Output of a DFT surrogate (not calculations).

ML-HSE06 run on Ba2Ge5N8 [Pmn21] finished: ε_∞ = 4.88
ML-HSE06 run on NaLi3GeO4 [I4/m] finished: ε_∞ = 2.62
ML-HSE06 run on ordered Sr0.75Ca0.25O2 [C2/c] finished: ε_∞ = 2.99
ML-r²SCAN run on AgBiZrTe4 [Imma] finished: ε_∞ = 16.2
ML-HSE06 run on LaLu4ScSO8 [R3] finished: ε_∞ = 4.13
ML-r²SCAN run on Zn3Cd4P2S3Br4 [Pmna] finished: r2SCAN high-frequency relative permittivity = 4.99
ML-r2SCAN and r2SCAN+rVV10 run on Cu2TeSe2S [Cc] finished: ε_∞ = 14.8
ML-HSE06 run on Ac4SeS2NCl3 [P63mc] finished: ε_∞ = 4.70
ML-r²SCAN run on lithium niobite (LiNbO2) finished: r2SCAN high-frequency relative permittivity = 8.4
ML-r²SCAN run on FrSbS2 [Cc] finished: r2SCAN high-frequency relative permittivity = 4.66
ML-r²SCAN run on Ba2BiNdO6 [Fm-3m] finished: ε_∞ = 4.40
ML-r²SCAN run on UO2Br2 [Pnma] finished: ε_∞ = 4.30
ML-HSE06 run on NiGa32As32 [R3m] finished: ε_∞ = 11.4
ML-r²SCAN run on CaS2O7 [P4/nmm] finished: ε_∞ = 2.23
ML-r2SCAN and r2SCAN+rVV10 run on CsRbSe3 [Cmc21] finished: ε_∞ = 4.66
ML-r2SCAN0 run on Pb2(PO4)I [P21/c] finished: ε_∞ = 4.02